A fitted model's guesses for materials that may not exist:

[ML-r2SCAN+rVV10] HgAl2Te4 (space group I-42m, No. 121), 300 K: off-diagonal contribution to lattice thermal conductivity in percent = 2.1